Within ML-r2SCAN, Sr5Cu2O8 (I4/mmm) is found to have a vibrational free energy F_vib at T = 50 K of 53 meV/atom. Within ML-r2SCAN+rVV10, SbMnSe3 (P4/nmm) is found to have a vibrational free energy F_vib at T = 50 K of 21 meV/atom.